{"compound": "Sn5H2N2O6U", "space_group": "C2/c, no. 15", "method": "ML-HSE06", "estimated direct gap Eg,dir with spin-orbit coupling included [eV]": 2.4}
{"compound": "Mg10GaSi8Bi3", "space_group": "C2/m, no. 12", "method": "ML-r2SCAN", "vibrational Helmholtz free energy at 298 K [meV/atom]": -12}
{"compound": "Zn2GeS2", "space_group": "Cm, no. 8", "method": "ML-r2SCAN", "E_coh per atom [eV atom⁻¹]": 3.2}
{"compound": "Pd2PtCu4", "space_group": "C2/m, no. 12", "method": "ML-r2SCAN", "reflectance at 550 nm [%]": 62}
{"compound": "Sr3Ni4As4", "space_group": "Immm, no. 71", "method": "ML-r²SCAN+rVV10", "imaginary part of the relative permittivity at 633 nm": 11}
{"compound": "MnHC2O3", "space_group": "P21/c", "method": "ML-r2SCAN", "gap to the next-higher conduction band in the same spin channel [eV]": 0.0}
{"compound": "PbAs2Se2S2", "space_group": "Cccm, no. 66", "method": "ML-r²SCAN shifted to the HSE06 gap+SOC", "estimated absorption edge offset above Eg [eV]": 0.27}
{"compound": "LiTlNpCl6", "space_group": "P-31c, no. 163", "method": "ML-r²SCAN and r²SCAN+rVV10", "electronic part of the polarisability (αel) [Å³ per formula unit]": 26}